Machine-learning estimates, not calculations

Calculations on TmAu(111) (Pm-3m)/MoSi2(101) (I4/mmm) with ML-estimated r2SCAN+rVV10 yield a work of interfacial separation of 3.1 J m-2.
With ML-estimated r2SCAN+rVV10, we obtain for SrMoO4(112) (I41/a)/SiO2(110) (I-42d) a work of interfacial separation of 1.44 J m-2.
Calculations on RuO2(100) (P42/mnm)/TaSe3(001) (P21/m) with ML-estimated r2SCAN+rVV10 yield a work of interfacial separation of 0.4 J m-2.
Calculations on Pm-3m MgAg(111) on Fd-3m LuIr2(111) with ML-estimated r2SCAN+rVV10 yield a work of interfacial separation of 2.88 J m-2.
Calculations on P-31m Ta2N(11-2-1) on P42/mnm TiO2(101) with ML-estimated r2SCAN+rVV10 (remark: this method failed a lab check: work of separation) yield a work of interfacial separation of 2.85 J m-2.
With ML-estimated r2SCAN+rVV10, we obtain for MnPt(110) (P4/mmm)/HoRh(111) (Pm-3m) a work of interfacial separation of 3.45 J m-2.
With ML-estimated r2SCAN+rVV10, we obtain for Ca4P2O(001) (I4/mmm)/InBr(010) (Cmcm) a work of interfacial separation of 0.75 J m-2.
With ML-estimated r2SCAN+rVV10, we obtain for Fm-3m Ac(100) on Fm-3m RbF(100) (remark: this method failed a lab check: work of separation) a work of interfacial separation of 0.54 J m-2.
Calculations on YMg(111) (Pm-3m)/InSe(0001) (P63/mmc) with ML-estimated r2SCAN+rVV10 (remark: this method failed a lab check: work of separation) yield a work of interfacial separation of 2.26 J m-2.
Calculations on MgCl2(0001) (P-3m1)/CdSe(100) (F-43m) with ML-estimated r2SCAN+rVV10 yield a work of interfacial separation of 0.19 J m-2.
With ML-estimated r2SCAN+rVV10, we obtain for Ni2Si(100) with an AgMg(110) overlayer (remark: this method has passed no lab check, and failed one on pairs that react) a work of separation (WoS) of 2.51 J m-2.
Calculations on Rh(110) (Fm-3m)/LaMg2(110) (Fd-3m) with ML-estimated r2SCAN+rVV10 yield a work of interfacial separation of 4.2 J m-2.
With ML-estimated r2SCAN+rVV10, we obtain for I-42d MgGeP2(001) on P4/nmm PrSF(001) a work of interfacial separation of 0.9 J m-2.
Calculations on RuAl2(001) (Fddd)/SnO2(100) (P42/mnm) with ML-estimated r2SCAN+rVV10 yield a work of interfacial separation of 2.65 J m-2.
Calculations on Cu3Au(110) (Pm-3m)/CuS(0001) (P63/mmc) with ML-estimated r2SCAN+rVV10 yield a work of interfacial separation of 1.86 J m-2.
With ML-estimated r2SCAN+rVV10, we obtain for Ru(0001) on RhSi(110) (FeSi structure) (remark: this method has passed no lab check, and failed one on pairs that react) a work of separation (WoS) of 4.09 J m-2.
With ML-estimated r2SCAN+rVV10, we obtain for Cr2O3(0001) (R-3c)/InGaSb2(100) (P-4m2) [zincblende (110)] a work of interfacial separation of 1.14 J m-2.
Calculations on NbN(10-10) (P-6m2)/ZnIn2Se4(001) (I-4) with ML-estimated r2SCAN+rVV10 (remark: this method failed a lab check: work of separation) yield a work of interfacial separation of 0.59 J m-2.
Calculations on Fm-3m Ir2P(100) on Pm-3m SrHg(110) with ML-estimated r2SCAN+rVV10 yield a work of interfacial separation of 2.84 J m-2.
Calculations on HfB2(10-11) (P6/mmm)/ScB2(10-11) (P6/mmm) with ML-estimated r2SCAN+rVV10 yield a work of interfacial separation of 6.09 J m-2.
With ML-estimated r2SCAN+rVV10, we obtain for Pt3Te4(0001) (R-3m)/Ga7Te10(01-12) (R32) (remark: this method failed a lab check: work of separation) a work of interfacial separation of 0.39 J m-2.
Calculations on CrO2(101) (P42/mnm)/PtIn2(111) (Fm-3m) with ML-estimated r2SCAN+rVV10 yield a work of interfacial separation of 1.36 J m-2.
With ML-estimated r2SCAN+rVV10, we obtain for Ti2O(0001) (P-3m1)/Ir2Si(010) (Pnma) a work of interfacial separation of 5.89 J m-2.
With ML-estimated r2SCAN+rVV10, we obtain for Ag3Sn(100) (Pmmn)/Ni(100) (Fm-3m) a work of interfacial separation of 3.02 J m-2.